Surrogate-model predictions

ML-predicted HSE06 run on sphalerite (ZnS), extra Cr atom between lattice sites and an interstitial Na atom side by side finished: binding energy of the pair in charge state +3 = -0.71 eV